Approximate values from a learned model for possibly hypothetical materials (not simulated directly)

the (110) Gd3HfO5N surface (Cmc2_1) was studied in ML-r2SCAN, where its ionization potential equals 4.35 eV.
Within ML-r²SCAN+U, Cr2SrFeO6 (C2/m) is found to have a m_e* of 5.9 mₑ.
Within ML-r²SCAN+U, Cs2PuCl6 (P-3m1) is found to have a hole effective mass of 5.6 mₑ.
Within ML-r²SCAN with HSE06's shift, amorphous Si0.66Zr0.22Mg0.12O1.88 (remark: a learned potential made the glass; this method failed a lab check) is found to have a predicted E_Tauc of 5.85 eV.
Within ML-PBEsol, LaHf9Be4B4C10 (R-3m) is found to have an intrinsic resistivity at 300 K of 13.7 μΩ·cm.
PrY2Pt3 (P4/mmm) was studied in ML-r2SCAN, where its shear modulus equals 33.8 GPa.
Within ML-r2SCAN, the (10-14) Sn6TeN surface (R32) is found to have a work function Φ of 4.24 eV.
Within an ML model of a learned potential, amorphous As0.2Sb0.09Te0.42Se0.08S0.21 is found to have a mass density ρ_m of 4.87 g cm⁻³.
ordered SiTe0.5S0.5 (Pm) was studied in ML-r²SCAN+rVV10, where its formation energy per atom equals -0.01 eV atom⁻¹.
SrBe3O4 (P-62c) was studied in ML-HSE06, where its ion-clamped dielectric constant equals 2.91.
Within ML-r2SCAN, amorphous Te0.77Ti0.23O2 (remark: a learned potential made the glass) is found to have an ε_s of 24.2.
the (010) BaYInO4 surface (P2_1/c) was studied in ML-r2SCAN, where its surface formation energy equals 1.02 J/m2.